Surrogate-model predictions

Formula & Symmetry & Case & Functional & Result \\
\hline
monoclinic HfO2 & - & Al atom occupying a Hf site paired with a Co_i interstitial & ML-predicted HSE06 & binding energy (positive if they attract) (Fermi level at the host's own trapped hole's level) 0.77 eV \\
α-Al2O3 & - & single Ta atom replacing Al directly beside Y substituting for Al & ML-HSE06 & energy lowering upon pairing, Ta_Al(-3) + Y_Al(0) → Ta_Al–Y_Al(-3) 0.82 eV \\
silicon & - & complex of a fluorine interstitial and interstitial hydrogen & ML-predicted HSE06 & binding energy evaluated at mid-gap 1.12 eV \\
wurtzite ZnO & P63mc & Mg on the Zn sublattice as a nearest neighbour of B substituting for Zn & ML-predicted HSE06 & binding energy (positive if they attract) (B_Zn(+1) + Mg_Zn(0) → B_Zn–Mg_Zn(+1)) 0.04 eV \\
HfZrO4 & Pc & zinc in place of one hafnium atom beside lanthanum on the zirconium site, an ordered alloy & ML-estimated HSE06 & binding energy for La_Zr(0) + Zn_Hf(+1) → La_Zr–Zn_Hf(+1) 1.19 eV \\
wurtzite AlN & - & extra N atom between lattice sites immediately neighbouring the Na_i defect & surrogate HSE06 & binding energy (positive if they attract) (N_i(-1) + Na_i(+1) → N_i–Na_i(0)) 1.24 eV \\
α-quartz SiO2 & P3221 & interstitial Na beside the O vacancy & ML-predicted HSE06 & Fermi-level-dependent binding energy at the conduction band's bottom 0.93 eV \\
4H-SiC & P63mc & Mn-on-Si substitution in the first coordination shell of S occupying one C site & ML-predicted HSE06 & charge-conserving binding energy for Mn_Si(0) + S_C(+2) → Mn_Si–S_C(+2) 0.73 eV \\